Within ML-r²SCAN with HSE06 band edges, a N-on-In antisite defect in monoclinic Li3InN2 (#14) (remark: further charges may be stable) is found to have a transition level above valence band (+1/0) of 1.2 eV.